# Values estimated by a neural network (not first-principles results)

With ML-r2SCAN shifted to the HSE06 gap, we obtain for TlAg2VS4 (space group #23) an estimated optical absorption onset relative to Eg of 0.308 eV.
Calculations on CeSbO3 (space group Pnma) with ML-r2SCAN shifted to the HSE06 gap yield an estimated optical absorption onset relative to Eg of 0.110 eV.
Calculations on Rb2LiGdBr6 (space group #225) with ML-r2SCAN+rVV10 shifted to the HSE06 gap yield an estimated optical absorption onset relative to Eg of 0.145 eV.
With ML-r2SCAN shifted to the HSE06 gap, we obtain for SrAlAgSe3 (space group #62) an estimated optical absorption onset relative to Eg of 0.265 eV.
With ML-r2SCAN+rVV10 shifted to the HSE06 gap, we obtain for C6H5F3Pd (space group #2) an estimated optical absorption onset relative to Eg of 0.116 eV.
Calculations on Li2CdGeTe4 (space group #82) with ML-r2SCAN+rVV10 shifted to the HSE06 gap yield an estimated optical absorption onset relative to Eg of 0.345 eV.
Calculations on CaLa2ZrO6 (space group #146) with ML-r2SCAN shifted to the HSE06 gap yield an estimated optical absorption onset relative to Eg of 0.109 eV.
Calculations on ZnYVO4 (space group #12) with ML-r2SCAN+U shifted to the HSE06 gap yield an estimated optical absorption onset relative to Eg of 0.159 eV.
Calculations on S4O2(O3)(SbO4)3(O2)2 (space group #146) with ML-r2SCAN+U shifted to the HSE06 gap yield an estimated optical absorption onset relative to Eg of 0.050 eV.
Calculations on HgBi2TiO6 (space group #146) with ML-r2SCAN shifted to the HSE06 gap + spin-orbit coupling yield an estimated optical absorption onset relative to Eg of 0.110 eV.
With ML-r2SCAN+rVV10 shifted to the HSE06 gap, we obtain for Y3ScS6 (space group #58) an estimated optical absorption onset relative to Eg of 0.790 eV.
With ML-r2SCAN shifted to the HSE06 gap, we obtain for SrCs(SO4)2 (space group #2) an estimated optical absorption onset relative to Eg of 0.048 eV.
With ML-r2SCAN shifted to the HSE06 gap, we obtain for SnOsF6 (space group #148) an estimated optical absorption onset relative to Eg of 0.065 eV.
Calculations on vacancy-ordered double perovskite rubidium hexabromotitanate(IV) with ML-r2SCAN+rVV10 shifted to the HSE06 gap yield an estimated optical absorption onset relative to Eg of 0.140 eV.
With ML-r2SCAN+rVV10 shifted to the HSE06 gap, we obtain for H2C10SN3F13 (space group #2) an estimated optical absorption onset relative to Eg of 0.069 eV.
Calculations on Rb2Li2CaBr6 (space group #12) with ML-r2SCAN+rVV10 shifted to the HSE06 gap yield an estimated optical absorption onset relative to Eg of 0.108 eV.
Calculations on NaSc3(H2PO3)6(HPO3)2 (space group #2) with ML-r2SCAN shifted to the HSE06 gap yield an estimated optical absorption onset relative to Eg of 0.059 eV.
With ML-r2SCAN shifted to the HSE06 gap + spin-orbit coupling, we obtain for Rb2Sr3Po2B3Te12Au6 (space group C2/m) an estimated optical absorption onset relative to Eg of 0.300 eV.
With ML-r2SCAN+U shifted to the HSE06 gap, we obtain for ZnAlF5 (space group P-1) an estimated optical absorption onset relative to Eg of 0.737 eV.
With ML-r2SCAN shifted to the HSE06 gap, we obtain for Y3Li3TiS8 (space group #166) an estimated optical absorption onset relative to Eg of 0.113 eV.
Calculations on Si22H30I4O2 (space group #2) with ML-r2SCAN+rVV10 shifted to the HSE06 gap yield an estimated optical absorption onset relative to Eg of 0.139 eV.
Calculations on Cs2ZnSiO4 (space group Cmc21) with ML-r2SCAN shifted to the HSE06 gap yield an estimated optical absorption onset relative to Eg of 0.572 eV.
With ML-r2SCAN+rVV10 shifted to the HSE06 gap, we obtain for Ba2SeO (space group #2) an estimated optical absorption onset relative to Eg of 0.166 eV.
Calculations on CaCuF4 (space group I4/mcm) with ML-r2SCAN shifted to the HSE06 gap yield an estimated optical absorption onset relative to Eg of 0.042 eV.
With ML-r2SCAN shifted to the HSE06 gap, we obtain for Ac2Y2AlZn4P5O8 (space group #99) an estimated optical absorption onset relative to Eg of 0.872 eV.
Calculations on Na2AsTaO6 (space group P21/c) with ML-r2SCAN+U shifted to the HSE06 gap yield an estimated optical absorption onset relative to Eg of 0.481 eV.
With ML-r2SCAN shifted to the HSE06 gap + spin-orbit coupling, we obtain for Ba2LuAlSe5 (space group #62) an estimated optical absorption onset relative to Eg of 0.444 eV.
Calculations on Mg2PdF8 (space group #12) with ML-r2SCAN shifted to the HSE06 gap yield an estimated optical absorption onset relative to Eg of 0.161 eV.
With ML-r2SCAN shifted to the HSE06 gap, we obtain for Mg7In12NiSn4F36 (space group #164) an estimated optical absorption onset relative to Eg of 0.173 eV.
Calculations on SrNi2TeO6 (space group #14) with ML-r2SCAN shifted to the HSE06 gap yield an estimated optical absorption onset relative to Eg of 0.363 eV.
Calculations on Na3Sc3ZrS8 (space group #166) with ML-r2SCAN+rVV10 shifted to the HSE06 gap yield an estimated optical absorption onset relative to Eg of 0.302 eV.
Calculations on Cs2LiPO4 (space group Pnma) with ML-r2SCAN shifted to the HSE06 gap yield an estimated optical absorption onset relative to Eg of 0.896 eV.